Output of a DFT surrogate

Q: What does ML-r2SCAN, quasi-harmonic to first order give for La3AlC [Pm-3m]?
A: The r²SCAN orientation-averaged coefficient of linear thermal expansion at 300 K is 8.3 ×10⁻⁶ K⁻¹.

Q: What does ML-r2SCAN, quasi-harmonic to first order give for monoclinic KMn₃AlO₈ (potassium manganese aluminum oxide) [Cm]?
A: The r²SCAN orientation-averaged coefficient of linear thermal expansion at 300 K is 6.6 ×10⁻⁶ K⁻¹.